Calculated results with some random noise added

{"compound": "α-Al2O3", "system": "1NN complex of one Zr atom in place of a host Al atom with substitutional C on the Al site", "method": "approximate HSE06", "remark": "C_Al–Zr_Al(0) has rearranged away from the named sites", "(+2/0) level measured from the valence band maximum [eV]": 3.89}